Within ML-r²SCAN+rVV10, a BaS(100)/cubic GeTe(100) junction (remark: this method failed a lab check) is found to have a work of separation of 0.55 J/m².
P63/mmc BaAgSb(0001) on I-42d CuGaS2(101) was studied in ML-r²SCAN+rVV10 with HSE06 band edges, where its valence offset (film less substrate) equals 1.88 eV.
As₂Rb₂S₆Zr (space group C2/m) was studied in ML-HSE06 hybrid DFT, where its formation energy equals -0.97 eV per atom.
a WC(112̄0)/MgB₇(001) junction was studied in ML-r²SCAN+rVV10 (remark: this method failed a lab check), where its work of separation equals 3.76 J/m².
Within ML-r2SCAN meta-GGA, ScFeAuSn (space group F-43m) is found to have a plasma frequency of 3.39 eV.
Within ML-r²SCAN+rVV10, Ta(110) bonded to Nb-terminated NbB₂(0001) (aluminium diboride type) (remark: this method failed a lab check) is found to have a work of separation of 5.48 J/m².
Within ML-r2SCAN meta-GGA, a dilute Cu solute in Sc (space group Im-3m) is found to have a heat of solution from its element of 0.14 eV.
Al₃Sc(111) bonded to TaN(101̄1) (ε-TaN structure) was studied in ML-r²SCAN+rVV10 (remark: this method failed a lab check), where its work of separation equals 2.73 J/m².